Values estimated by a neural network:

## GaAs0.625Sb0.375/GaAs0.5625Sb0.4375 on GaAs(001)
ML-HSE06 + spin-orbit coupling results
remark: this method failed a lab check
Ec(GaAs₀.₅₆₂₅Sb₀.₄₃₇₅) - Ec(GaAs₀.₆₂₅Sb₀.₃₇₅): 0.05 eV

## Ag3RhIn4 (R3)
ML-r2SCAN results
estimated energy gap: 0.00 eV

## In1 Lu3 O6 (P2₁/c)
ML-r2SCAN+rVV10 results
B0: 173 GPa

## Li2Y2Ag4GeTe7 (R3m)
ML-r2SCAN results
clamped-ion permittivity ε∞ computed with the r2SCAN functional: 10.7

## Sr2Fe2Sb2S5O5 (P1), at 300 K
ML-r2SCAN results
κL (isotopically pure): 0.94 W m-1 K-1

## SrTl (100) (Pm3̄m) contact on InF₃ (101̄4) (R3̄c), lattice match 2
ML-r2SCAN+rVV10 with HSE06 band edges results
remark: this method failed a lab check
n-SBH: -0.11 eV

## titanium tantalum lutetium oxide glass (Ta/(Ti+Ta+Lu) = 0.42, Lu/(Ti+Ta+Lu) = 0.09)
ML-r2SCAN results
remark: a learned potential made the glass
dielectric constant κ (static): 22.7

## Os₃W gate electrode on amorphous HfO₂
ML-r2SCAN results
remark: a learned potential made the glass
work of separation W_sep without relaxation: 2.46 J/m²

## Sb₃Ru gate electrode on amorphous Al₂O₃
ML-r2SCAN results
remark: a learned potential made the glass
work of separation W_sep without relaxation: 0.16 J/m²

## Au1 O3 Y1(010) surface (Pbcm), from the bulk band edges
ML-HSE06 results
IP: 7.20 eV

## AgCoO2 (R-3m), neutral O vacancy, O-rich
ML-r2SCAN results
defect formation enthalpy ΔHf: 3.52 eV

## Cu₂SiSe₃ (010) (Cc) deposited on KF (100) (Fm3̄m)
ML-r2SCAN+rVV10 with HSE06 band edges results
Ev(Cu₂SiSe₃) - Ev(KF): 3.16 eV

## Pd (111)/1L BiOBr
ML-r2SCAN+rVV10 with HSE06 band edges results
remark: this method failed a lab check
n-SBH: -0.18 eV

## MgCu₂ contact to Ge (111)
ML-r2SCAN with HSE06 band edges results
remark: this method failed a lab check
n-SBH: 0.52 eV

## CdMg4Sb3 (P63/mmc)
ML-HSE06 results
estimated energy gap: 0.00 eV

## In₃Re gate electrode on amorphous ZrO₂, interfacial oxygen 4.5 nm⁻²
ML-r2SCAN results
remark: a learned potential made the glass; this method failed a lab check
metal gate effective work function: 4.42 eV

## Mn1 S8 Sc4 Zn1 (F4̄3m)
ML-r2SCAN and HSE06 results
ε_inf: 6.05

## apatite-type Sr₅(AsO₄)₃F(112̄3) surface, from the bulk band edges
ML-r2SCAN results
IP: 6.64 eV

## Ga8 In2 Mg5 Mn2 Zn1 (Cmc2₁)
ML-r2SCAN results
modulus of elasticity in shear: 29.0 GPa

## Ba2 S3(100) surface (I4₁md)
ML-r2SCAN results
IP: 4.09 eV

## Ge2H2F3KO4S (P21/c), (100) surface, from the bulk band edges
ML-HSE06 results
IP: 6.96 eV

## O12 S3 Ti1 Zn1 (R3c)
ML-HSE06 results
estimated energy gap: 4.13 eV

## Sc5Bi3O (I4/mcm)
ML-r2SCAN+rVV10 results
enthalpy of formation: -1.32 eV/atom

## Ag1 F6 Fr2 Yb1(111) surface (Fm3̄m), from the bulk band edges
ML-HSE06 results
IP: 6.13 eV